These calculated values have been blurred a little, so none is exact

At the approximate DFT-HSE06 level, interstitial Fe diffusion in zinc blende aluminum arsenide (space group #216) (charge state 0, unpaired electrons: 2) shows a migration barrier for 3D percolation of 0.13 eV.
According to approximate DFT-r2SCAN, Cl migration by the interstitial mechanism in MgO (space group Fm-3m) (rock-salt, charge +1) has a migration barrier for 3D percolation of 2.29 eV.
According to approximate DFT-r2SCAN, interstitial Cl diffusion in α-quartz germanium oxide (space group #152) (charge state +1) has a migration energy along [0 0 1] of 0.79 eV.
At the approximate DFT-r2SCAN level, interstitial P diffusion in rutile titania (space group #136) (charge state +5) (remark: In r2SCAN a form with the displaced host atom further from the guest, or the host further rearranged, lies up to 0.5 eV below the lowest compact form) shows a migration energy along [0 0 1] of 1.19 eV.
According to approximate DFT-HSE06, Cl migration by the interstitial mechanism in AlN (space group P63mc) (wurtzite, charge +1) has a migration barrier for 3D percolation of 2.07 eV.
At the approximate DFT-r2SCAN level, interstitial Ga diffusion in orthorhombic disilicon dinitride oxide (space group #36) (charge state +1) shows a migration energy along [0 0 1] of 0.52 eV.
According to approximate DFT-r2SCAN, S migration by the vacancy mechanism in Al2O3 (space group R-3c) (corundum, on O's site, paired with a vacancy of O, charge 0) (remark: At the highest saddle the closed shell isn't the lowest electronic state) has a (0 0 1) in-plane migration barrier of 5.22 eV.
At the approximate DFT-HSE06 level, Mg migration by the interstitial mechanism in BN (space group F-43m) (zinc-blende, charge +2) shows a migration barrier for 3D percolation of 1.04 eV.
According to approximate DFT-r2SCAN, interstitial Ti diffusion in β-gallia (space group #12) (charge state +2) (remark: In r2SCAN a form with the displaced host atom further from the guest, or the host further rearranged, lies up to 0.2 eV below the lowest compact form; In r2SCAN, at the highest saddle, a mostly filled level lies 0.21 eV above the host's conduction edge, so with that method's gap the defect may not hold this charge there; The program warned of excitonic_instability at the lowest form or on the highest hop, so an electronic state may not be the lowest; At the highest saddle the closed shell isn't the lowest electronic state) has a migration energy along [0 0 1] of 1.71 eV.